Estimates for ideal, clean interfaces

With estimated r²SCAN+rVV10, we obtain for anti-ThCr2Si2-type Gd2BiO2(101) on a monoclinic Ni3Sn4(20-1) substrate a work of separation of 1.61 J/m².
With estimated r²SCAN+rVV10, we obtain for β-Lu2Si2O7(110) on a rhombohedral NaRhO2(10-14) substrate a work of separation of 1.25 J/m².
With estimated r²SCAN+rVV10, we obtain for hexagonal Zr5Ge3(10-10) on a monoclinic La2Si2O7(011) substrate (remark: this method failed a lab check: work of separation) a work of separation of 1.65 J/m².
With estimated r²SCAN+rVV10, we obtain for I4/mmm TiGa3(112) on Cmc21 Zn2PN3(100) (remark: this method failed a lab check: work of separation) a work of separation of 1.78 J/m².
Calculations on a Ta(110) coating on B-terminated aluminium diboride-structured ScB2(0001) with estimated r²SCAN+rVV10 (remark: this method has passed no lab check, and failed one on pairs that react) yield a work of separation of 7.71 J/m².
With estimated r²SCAN+rVV10, we obtain for fcc Pd(110) on a cubic ThN(100) substrate a work of separation of 3.7 J/m².
With estimated r²SCAN+rVV10, we obtain for Al(001) on OsO2(101) (rutile structure) (remark: this method has passed no lab check, and failed one on pairs that react) a work of separation of 3.6 J/m².
With estimated r²SCAN+rVV10, we obtain for TiN(001) on KMgF3(110) (cubic perovskite structure) (remark: this method failed a lab check: a work of adhesion's change between two substrates) a work of separation of 0.69 J/m².
Calculations on chalcopyrite AgInTe2(001) on a cubic ScPdSb(110) substrate with estimated r²SCAN+rVV10 yield a work of separation of 1.38 J/m².
With estimated r²SCAN+rVV10, we obtain for fcc Co(111) on a C49 ZrSi2(021) substrate a work of separation of 3.5 J/m².
Calculations on hexagonal Ti5Si3(0001) on a monoclinic TaTe2(20-1) substrate with estimated r²SCAN+rVV10 yield a work of separation of 1.94 J/m².
Calculations on hexagonal AlB2(10-11) on a cubic LaSn3(110) substrate with estimated r²SCAN+rVV10 yield a work of separation of 1.45 J/m².
Calculations on 4H SiC(0001)A on a cubic ZrO2(111) substrate with estimated r²SCAN+rVV10 yield a work of separation of 2.24 J/m².
Calculations on rhombohedral Ti5Al2C3(0001) on a rhombohedral TlErS2(0001) substrate with estimated r²SCAN+rVV10 (remark: this method failed a lab check: work of separation) yield a work of separation of 1.53 J/m².
With estimated r²SCAN+rVV10, we obtain for a Ni(001) coating on SiO2(111) (α-cristobalite type) (remark: this method failed a lab check: a work of adhesion's change between two substrates) a work of separation of 1.09 J/m².
With estimated r²SCAN+rVV10, we obtain for orthorhombic ZrSi(111) on a trigonal BaMg2P2(10-11) substrate (remark: this method failed a lab check: work of separation) a work of separation of 1.04 J/m².